Surrogate-model predictions

{"formula": "m-HfO₂", "case": "Mn_{Hf}–Si_{Hf} center", "xc": "ML-predicted HSE06", "binding energy (positive if bound) for Mn_{Hf}⁺ + Si_{Hf}⁰ ⇌ (Mn_{Hf}-Si_{Hf})⁺ [eV]": 0.56}